Approximate values from a learned model for materials that may not exist (not first-principles results):

When Ca3Ti2TaS6 (C2/m) is calculated with ML-DFT (r2SCAN), the R at λ = 550 nm is 33.7 %. When SrLa4Zr7Pt7Au (P3) is calculated with ML-DFT (r2SCAN), the R at λ = 550 nm is 51.0 %. When Ba2Cd7In (P4mm) is calculated with ML-DFT (r2SCAN), the R at λ = 550 nm is 61.4 %. We ran ML-DFT (r2SCAN) on OSbPd2 (R-3m) and found that its R at λ = 550 nm is 52.1 %.